Machine-learning estimates, not calculations

[surrogate HSE06] monoclinic hafnium dioxide (P2₁/c, no. 14), nitrogen replacing oxygen paired with nitrogen replacing oxygen (remark: shallow levels aren't counted): transition level above valence band (+1/-2) = 2.59 eV